Neural-network predictions (not calculations):

Crystal; Space group; Theory; Interband ε2 (3 eV)
ZrPt5Al4; P4/mmm; ML-r2SCAN; 8.8
Cu5Ta3; P4/mmm; ML-r2SCAN; 14.8
NiAlY; I4mm; ML-r2SCAN; 11.6
Ni2Nb3Ti4YB4; Cmc21; ML-r2SCAN; 17.0
Ru3IrZn9Nb2Sr3; P4mm; ML-r2SCAN; 14.5
Mn3Sr2Ge9; Cmcm; ML-r2SCAN; 18.9
Ag3Zr5Mg; P63/mcm; ML-r2SCAN; 12.1
ZnAgTi4; R-3m; ML-r2SCAN; 12.9
V2Ti3Ge3; P63/mcm; ML-r2SCAN+rVV10; 13.6
NbTiInN; P-3m1; ML-r2SCAN; 16.1
Lu7Ni2Te2; Imm2; ML-r2SCAN; 10.2
ZnAg4Sr5; P4/mmm; ML-r2SCAN; 6.02
Cu3Ba2; Cmce; ML-r2SCAN; 8.2
CuPd8P2; C2/m; ML-r2SCAN; 11.2
Al9Rh2Y3; Immm; ML-r2SCAN; 15.1
Ir2Ga3Al3Ba2; Pm-3m; ML-r2SCAN; 17.5